| crystal | space group | system | functional | remark | result |
|---|---|---|---|---|---|
| monoclinic ZnAlF5 | No. 15 | - | ML-HSEsol | - | estimated energy band gap 8.00 eV |
| PdCoO2(0001) [R-3m]/Sb2Te2Se(0001) [R-3m] interface, lattice match 2 | - | - | ML-r²SCAN+rVV10 | this method failed a lab check | work of interfacial separation 2.40 J m-2 |
| Mo3Re/a-ZrO2 | - | - | ML-DFT (r2SCAN) | a learned potential made the glass | unrelaxed work of adhesion 2.99 J m-2 |
| TeAgAuSn2 | I-4m2 | - | ML-DFT (r2SCAN) | - | formation energy -0.05 eV per atom |
| hexagonal TbNiAg | No. 189 | - | ML-DFT (r2SCAN) | - | electrical resistivity at 300 K 27.1 μΩ cm |
| rhombohedral Rb3TaTeSe3 | No. 160 | Rb_i migration, ion charge: 1, path: the easiest | ML-r²SCAN on a learned potential's paths | - | migration energy 0.16 eV |
| Y0.5Bi0.5Sc0.5In0.5O3/AgSb0.25Nb0.75O3 heterostructure, (001) orientation, at the in-plane lattice constant of SrHf0.25Ge0.75O3 | - | - | an ML model of a dielectric-dependent hybrid with spin–orbit coupling | this method failed a lab check | Ev(first layer) - Ev(second layer) 0.42 eV |
| amorphous Si45N39H16 at 2.571 g/cm³ | - | - | ML-r²SCAN+rVV10 | a learned potential made the glass | formation energy E_f -0.66 eV per atom |
| amorphous Si85Al15 oxynitride with 7% N | - | - | an ML model of a learned potential | - | mass density 2.32 g cm⁻³ |
| orthorhombic Sc8Ti3In5Au9 | No. 70 | Au_In + In_Au antisite pair, charge: 0 | ML-DFT (r2SCAN) | - | formation energy of a close antisite pair 0.66 eV |
| orthorhombic Nb2Fe2TaSi(010) slab | No. 26 | - | ML-DFT (r2SCAN) | - | E_vac − EF 4.14 eV |
| trigonal Ta10Ga6C | No. 162 | - | ML-r²SCAN, quasi-harmonic to first order | - | mean linear thermal expansion coefficient at room temperature from r2SCAN 6.9 ppm/K |
| orthorhombic B2H3Cl3GaAs | No. 62 | - | ML-r²SCAN+rVV10 | - | effective hole mass 3.8 m₀ |
| tetragonal Mg3ScZn3Ir3Pd2 | No. 129 | - | ML-DFT (r2SCAN) | - | G-modulus 64 GPa |
| triclinic SrSc2TiS6(101) slab | No. 1 | - | ML-r²SCAN+rVV10 | - | IP 6.01 eV |
| cubic CdMnFe4O8 | No. 216 | at 300 K | ML-r²SCAN+U | - | isotopically pure κph 12.5 W/(m K) |
| Ge0.47Si0.34B0.19Ox glass | - | - | ML-r²SCAN with HSE06's shift | a learned potential made the glass; this method failed a lab check | estimated Tauc gap 5.69 eV |
| cubic Rh2MnGa | No. 225 | Mn_Ga + Ga_Mn antisite pair, charge: 0 | ML-DFT (r2SCAN) | - | formation energy of a close antisite pair 0.81 eV |
| monoclinic La3Si2O8Cl | No. 15 | Cl_i migration, ion charge: -1, path: the easiest | ML-r²SCAN on a learned potential's paths | - | migration energy 0.14 eV |
| orthorhombic Ta7B2 | No. 26 | B_Ta + Ta_B antisite pair, charge: 0 | ML-DFT (r2SCAN) | - | formation energy of a close antisite pair 5.72 eV |
| tetragonal BAs | No. 136 | interstitial chlorine atom | an ML model of the study of a defect (r²SCAN, against HSE06's band edges) | further charges may be stable | defect formation enthalpy at mid-gap EF under the growth conditions most favourable to the defect 4.97 eV |
| rhombohedral SmVSe3 | No. 148 | - | ML-r²SCAN+U | - | B0 67 GPa |
| Mg0.66Si0.21Al0.13Ox glass | - | - | an ML model of a learned potential | - | mass density 2.83 g cm⁻³ |
| In0.5Al0.5As0.75P0.25/Ga0.6875In0.3125Sb heterostructure, (001) orientation, at the in-plane lattice constant of AlP | - | - | ML-HSE06 with spin–orbit coupling | this method failed a lab check | Ec(second layer) - Ec(first layer) -0.22 eV |
| triclinic Sr3Ba3CuRh4O15 | No. 2 | - | ML-DFT (r2SCAN) | - | G-modulus 46.7 GPa |
| amorphous Ge33Sb33Se34 | - | - | ML-r²SCAN+rVV10 | a learned potential made the glass | formation energy E_f -0.03 eV per atom |
| tetragonal SrClF | No. 129 | - | ML-DFT (r2SCAN) | - | low-frequency dielectric constant 8.0 |
| orthorhombic Y2Te2S | No. 60 | zirconium replacing yttrium, in the growth that favours it most | ML-r²SCAN+rVV10 with HSE06 band edges | further charges may be stable | ΔHf (EF = E_VBM + Eg/2) 0.30 eV |
| K3RbY2O8 | C2/c | (001) surface | an ML model of the study of adsorption in HSE06 (starting from r²SCAN's structures) | - | HSE06-calculated hydrogen adsorption energy ΔE_H -0.05 eV |
| B-Si-Ta-O-N glass (cation ratio B:Si:Ta = 53:40:7, N/(N+O) = 0.23) | - | - | ML-r²SCAN+rVV10 | a learned potential made the glass | formation energy E_f -2.29 eV per atom |
| AlTiAs2 | P4/mmm | - | ML-DFT (r2SCAN) | - | average linear thermal expansion coefficient at room temperature 13.8 ppm/K |
| monoclinic RaBi3Y2ScHfO12(114) slab | No. 4 | - | ML-DFT (r2SCAN) | - | specific surface energy 0.93 J m-2 |